Machine-learning estimates for known or invented materials (not calculations).

[ML-HSE06] Sr4Te2SeS (P2/m): electronic permittivity = 4.93
[ML-HSE06] triclinic Al4 Bi4 O12 S1 Sn1 (P1, triclinic): electronic permittivity = 4.74